Output of a DFT surrogate for possibly hypothetical materials

Calculations on Li8Mg4ZnHg3P6N2 (P-1) (at a temperature of 300 K) with ML-r2SCAN+rVV10 yield an upper cut-off frequency enclosing 50% of the integrated spectral thermal conductivity κ(ω) of 38.1 cm-1. With ML-r2SCAN, we obtain for ThMo2O8 (C2/c) (at a temperature of 300 K) an upper cut-off frequency enclosing 50% of the integrated spectral thermal conductivity κ(ω) of 47.4 cm-1. Calculations on BaCaHgSb2 (Cmc21) (at 300 K) with ML-r2SCAN+rVV10 yield an upper cut-off frequency enclosing 50% of the integrated spectral thermal conductivity κ(ω) of 26.6 cm-1. With ML-r2SCAN, we obtain for Ag8As7IrS2O14 (P212121) (at a temperature of 300 K) an upper cut-off frequency enclosing 50% of the integrated spectral thermal conductivity κ(ω) of 26.0 cm-1. Calculations on Ho2RuO4 (C2/m) (at 300 K) with ML-r2SCAN yield an upper cut-off frequency enclosing 50% of the integrated spectral thermal conductivity κ(ω) of 61.3 cm-1. With ML-r2SCAN+U, we obtain for Ba4CuUO8 (C2/m) (at a temperature of 300 K) an upper cut-off frequency enclosing 50% of the integrated spectral thermal conductivity κ(ω) of 45.7 cm-1. With ML-r2SCAN, we obtain for YCl3·6H2O (P2/c) (at a temperature of 300 K) an upper cut-off frequency enclosing 50% of the integrated spectral thermal conductivity κ(ω) of 43.4 cm-1. Calculations on Y3MgAlS7 (P63) (at a temperature of 300 K) with ML-r2SCAN yield an upper cut-off frequency enclosing 50% of the integrated spectral thermal conductivity κ(ω) of 45.1 cm-1. With ML-r2SCAN, we obtain for ZnTiInS4 (Imma) (at a temperature of 300 K) an upper cut-off frequency enclosing 50% of the integrated spectral thermal conductivity κ(ω) of 39.4 cm-1. Calculations on Li3V4Cu9O16 (C2/c) (at a temperature of 300 K) with ML-r2SCAN+U yield an upper cut-off frequency enclosing 50% of the integrated spectral thermal conductivity κ(ω) of 44.4 cm-1. Calculations on Fr5CuPoO2 (P4/mmm) (at a temperature of 300 K) with ML-r2SCAN yield an upper cut-off frequency enclosing 50% of the integrated spectral thermal conductivity κ(ω) of 23.9 cm-1. Calculations on CsRbSmYS4 (Pmma) (at a temperature of 300 K) with ML-r2SCAN+rVV10 yield an upper cut-off frequency enclosing 50% of the integrated spectral thermal conductivity κ(ω) of 47.8 cm-1.